These calculated values have been blurred a little, so none is exact

approximate HSE06 gives a complex of Lu substituting for Hf and a N_O substitution in monoclinic HfO2 (P21/c) (remark: the host may rearrange around Lu_Hf–N_O(+4); the host may rearrange around Lu_Hf–N_O(+3)) a transition level below conduction band (+4/+3) of 5.16 eV.

approximate HSE06 predicts that the Mg_Si-O_C complex in 4H-SiC has a binding energy of the 0 complex of 3.74 eV.